Q: What does ML-r2SCAN+rVV10 give for LuSb6HO16 (space group Ima2)?
A: The mean κ_lat at room temperature with no phonon–isotope scattering (r2SCAN phonon BTE) is 4 W/(m K).

Task: estimate the ML-r²SCAN result for the dilute limit of Mn doping in tantalum metal (space group Im-3m).
Answer: solution enthalpy referenced to the pure solute element 0.3 eV